Ag3S4Br (space group R3m) by ML-HSEsol => static relative permittivity 7.5
amorphous Sn41In35Si24 oxide by ML-r2SCAN+rVV10 (remark: a learned potential made the glass) => energy of formation -2.04 eV per atom
Sc5TiOs5Pt7 (space group P4/mmm), (105) surface by ML-r²SCAN => E_surf 2.13 J m-2
copper magnesium oxide Cu2MgO4 (space group I4_1/a), chlorine-for-oxygen substitution by ML-HSE06 (remark: further charges may be stable) => (+/0) defect level above the top of the valence band 1.67 eV
Ga9H14AgN5S3 (space group P6_3/m) by ML-HSE06 => predicted E_gap 1.81 eV
barium scandium niobium oxide Ba2ScNbO6 (space group Fm-3m), nitrogen-for-oxygen substitution by ML-HSE06 (remark: further charges may be stable) => (0/-) defect level above the top of the valence band 1.66 eV
Sr2Ga5Sn intermetallic (space group Cmcm), (010) surface plane by ML-r²SCAN => WF 3.38 eV
amorphous In66Ge23S11 oxide by ML-r2SCAN+rVV10 (remark: a learned potential made the glass) => energy of formation -1.84 eV per atom